CsKH6C12N16O18 [P1]; ML-r2SCAN; longitudinal e_max 0.14 C/m2